Neural-network predictions (not calculations):

crystal & space group & theory & lowest plasma frequency ω$_p$ [eV] \\
\hline
monoclinic Sc$_{16}$Ga$_4$CuNi & C2/m, #12 & ML-r²SCAN & 1.10 \\